# Machine-learning estimates for possibly hypothetical materials (not calculations)

an ML model of a dielectric-dependent hybrid with spin–orbit coupling run on SrHfxTi1−xO3 (x = 0.25)/AgTaO3 heterojunction, pseudomorphic on SrHfO3(001) (remark: this method failed a lab check) finished: hole barrier from the first layer into the second = -0.3 eV
an ML model of a dielectric-dependent hybrid with spin–orbit coupling run on KxAg1−xNbO3 (x = 0.5)/BiGaxIn1−xO3 (x = 0.5) heterojunction, pseudomorphic on SrHf0.25Ti0.75O3(001) (remark: this method failed a lab check) finished: hole barrier from the first layer into the second = -0.5 eV
an ML model of a dielectric-dependent hybrid with spin–orbit coupling run on β-(AlxGa1−x)2O3 (x = 0.25)/β-Al0.5In0.25Ga1.25O3 heterojunction, pseudomorphic on β-Al0.25Ga1.75O3(001) (remark: this method failed a lab check) finished: hole barrier from the first layer into the second = 0.0 eV
an ML model of a dielectric-dependent hybrid with spin–orbit coupling run on KxNa1−xTaO3 (x = 0.5)/AgNbxSb1−xO3 (x = 0.75) heterojunction, pseudomorphic on SrHf0.5Ti0.5O3(001) (remark: this method failed a lab check) finished: hole barrier from the first layer into the second = -0.6 eV
an ML model of a dielectric-dependent hybrid with spin–orbit coupling run on β-(InxGa1−x)2O3 (x = 0.25)/β-Al1.25In0.5Ga0.25O3 heterojunction, pseudomorphic on β-Al0.5Ga1.5O3(001) (remark: this method failed a lab check) finished: hole barrier from the first layer into the second = 0.3 eV
an ML model of a dielectric-dependent hybrid with spin–orbit coupling run on β-Al0.5Ga1.5O3/β-Al0.25In0.25Ga1.5O3 on β-Al0.5Ga1.5O3(001) (remark: this method failed a lab check) finished: hole barrier from the first layer into the second = 0.0 eV
an ML model of a dielectric-dependent hybrid with spin–orbit coupling run on β-Lu2S3/β-(AlxGa1−x)2O3 (x = 0.625) heterojunction, pseudomorphic on β-Al1.25In0.5Ga0.25O3(−201) (remark: this method failed a lab check) finished: hole barrier from the first layer into the second = 0.6 eV
an ML model of a dielectric-dependent hybrid with spin–orbit coupling run on SrTiO3/YScxLu1−xO3 (x = 0.5) heterojunction, pseudomorphic on KTaO3(001) (remark: this method failed a lab check) finished: hole barrier from the first layer into the second = 0.1 eV
an ML model of a dielectric-dependent hybrid with spin–orbit coupling run on La0.5Bi0.5Al0.75Sc0.25O3/NaSbO3 on La0.5Bi0.5AlO3(001) (remark: this method failed a lab check) finished: hole barrier from the first layer into the second = 1.4 eV
an ML model of a dielectric-dependent hybrid with spin–orbit coupling run on β-Al0.25In0.5Ga1.25O3/β-(AlxGa1−x)2O3 (x = 0.125) heterojunction, pseudomorphic on β-Al0.5In0.25Ga1.25O3(−201) (remark: this method failed a lab check) finished: hole barrier from the first layer into the second = 0.3 eV
an ML model of a dielectric-dependent hybrid with spin–orbit coupling run on β-Al0.5In0.5GaO3/β-In0.5Ga1.5O3 on β-Ga2O3(001) (remark: this method failed a lab check) finished: hole barrier from the first layer into the second = 0.1 eV
an ML model of a dielectric-dependent hybrid with spin–orbit coupling run on β-AlGaO3/β-Al1.5Ga0.5O3 on β-In0.25Ga1.75O3(010) (remark: this method failed a lab check) finished: hole barrier from the first layer into the second = 0.1 eV